Surrogate-model predictions for known or invented materials.

Calculations on a neutral vacant sulfur site (Vac_S) in ZnCd₂S₃ in Cc (under sulfur-rich conditions) with ML-r²SCAN+rVV10 yield an E_form of 3.0 eV.

With ML-DFT-r2SCAN, we obtain for a neutral W vacancy in Ca2W2B in Immm (W-rich) an E_form of 2.1 eV.

Calculations on a neutral vacant oxygen site (Vac_O) in ZrSr₄O₆ in R3̄c (under oxygen-rich conditions) with ML-DFT-r2SCAN yield an E_form of 6.8 eV.

With ML-r²SCAN+rVV10, we obtain for a neutral vacant aluminum site (Vac_Al) in ordered Al₀.₇₅Ga₀.₂₅P in P2₁/c (under aluminum-rich conditions) an E_form of 5.1 eV.

With ML-DFT-r2SCAN, we obtain for a neutral vacant technetium site (Vac_Tc) in Tc₄RaO₉ in Pmmn (under technetium-rich conditions) an E_form of 3.8 eV.

Calculations on a neutral Te vacancy in TiSiTe in P4/nmm (Te-rich) with ML-DFT-r2SCAN yield an E_form of 2.5 eV.

Calculations on a neutral vacant tin site (Vac_Sn) in Rh₄Ir₃Sn₃Co₂ in C2/m (under tin-rich conditions) with ML-DFT-r2SCAN yield an E_form of 2.6 eV.

Calculations on a neutral vacant titanium site (Vac_Ti) in TaTi₄C₅ in I4/m (under titanium-rich conditions) with ML-DFT-r2SCAN yield an E_form of 7.3 eV.

Calculations on a neutral vacant silicon site (Vac_Si) in Si₃Te₈Se₇ in I4̄m2 (under silicon-rich conditions) with ML-DFT-r2SCAN yield an E_form of 1.8 eV.

Calculations on a neutral vacant oxygen site (Va_O) in V₂ZnO₆ in P1̄ (under oxygen-rich conditions) with ML-DFT-r2SCAN yield an E_form of 3.1 eV.

With ML-DFT-r2SCAN, we obtain for a neutral vacant scandium site (Vac_Sc) in Pt₂Co₃Sc in Cmmm (under scandium-rich conditions) an E_form of 3.6 eV.

With ML-DFT-r2SCAN, we obtain for a neutral vacant iron site (Vac_Fe) in Ni₃Cu₈Fe₃Li₂ in Pm3̄m (under iron-rich conditions) an E_form of 0.9 eV.

With ML-DFT-r2SCAN, we obtain for a neutral Zn vacancy in CuZnF5 in P21/c (Zn-rich) an E_form of 8.9 eV.

With ML-r²SCAN+U, we obtain for a neutral vacant oxygen site (Vac_O) in LuSiO₂N in C2/c (under oxygen-rich conditions) an E_form of 6.1 eV.

With ML-r²SCAN+rVV10, we obtain for a neutral vacant copper site (Vac_Cu) in PdBi₃Cu₃Hf₁₂Ca₆ in P4/mmm (under copper-rich conditions) an E_form of 1.7 eV.

With ML-DFT-r2SCAN, we obtain for a neutral vacant calcium site (Vac_Ca) in Pt₂CaTa in P4/mmm (under calcium-rich conditions) an E_form of 2.3 eV.

Calculations on a neutral vacant lanthanum site (Vac_La) in Ag₃Hf₃La₂CaAs₆ in P31m (under lanthanum-rich conditions) with ML-DFT-r2SCAN yield an E_form of 3.4 eV.

Calculations on a neutral Ge vacancy in Mo2GeC in P63/mmc (Ge-rich) with ML-DFT-r2SCAN yield an E_form of 0.5 eV.

With ML-DFT-r2SCAN, we obtain for a neutral vacant oxygen site (Vac_O) in ScFeBa₂AsO₃ in P4/nmm (under oxygen-rich conditions) an E_form of 6.1 eV.

With ML-r²SCAN+rVV10, we obtain for a neutral Ag vacancy in Tl2Ag2GeS4 in Ibam (Ag-rich) an E_form of 0.7 eV.

With ML-r²SCAN+rVV10, we obtain for a neutral P vacancy in Si4P7IrPt in Fdd2 (P-rich) an E_form of 2.6 eV.

With ML-r²SCAN+rVV10, we obtain for a neutral vacant tellurium site (Va_Te) in VPd₂Te₆ in C2/m (under tellurium-rich conditions) an E_form of 1.2 eV.

With ML-DFT-r2SCAN, we obtain for a neutral vacant oxygen site (Vac_O) in Zr₂Nd₂O₇ in Fd3̄m (under oxygen-rich conditions) an E_form of 6.3 eV.

With ML-DFT (LDA), we obtain for a neutral vacant strontium site (Vac_Sr) in Au₂SrSi₂ in I4/mmm (under strontium-rich conditions) an E_form of 3.9 eV.

With ML-r²SCAN+U, we obtain for a neutral F vacancy in SrFeF4 in Cmc21 (F-rich) an E_form of 5.9 eV.

With ML-DFT-r2SCAN, we obtain for a neutral O vacancy in Y2Cr3O12 in P21/c (O-rich) an E_form of 2.9 eV.

With ML-DFT-r2SCAN, we obtain for a neutral vacant nitrogen site (Vac_N) in Ti₈Rb₃N₁₂ in P2/m (under nitrogen-rich conditions) an E_form of -0.1 eV.

Calculations on a neutral W vacancy in W2FeB2 in P4/mbm (W-rich) with ML-DFT-r2SCAN yield an E_form of 2.4 eV.

With ML-DFT-r2SCAN, we obtain for a neutral vacant oxygen site (Vac_O) in Mg₉CuO₁₀ in P1̄ (under oxygen-rich conditions) an E_form of 4.7 eV.

With ML-DFT-r2SCAN, we obtain for a neutral vacant oxygen site (Vac_O) in HfMgGe₃O₉ in P1̄ (under oxygen-rich conditions) an E_form of 4.5 eV.

With ML-DFT-r2SCAN, we obtain for a neutral vacant calcium site (Vac_Ca) in orthorhombic SnCa₂ (under calcium-rich conditions) an E_form of 2.1 eV.

With ML-DFT-r2SCAN, we obtain for a neutral Ca vacancy in Ca2Rh2Zn in Immm (Ca-rich) an E_form of 2.6 eV.